Estimated by a model fitted to DFT

| crystal | symmetry | system | functional | migration energy [eV] |
|---|---|---|---|---|
| SiC | P63mc | chromium migration by the vacancy mechanism, 4H, on C's site, paired with a vacancy of C, charge 0 | surrogate HSE06 | 5.34 |
| α-Al2O3 | - | Mn interstitial [+2] | ML-r2SCAN | 3.42 |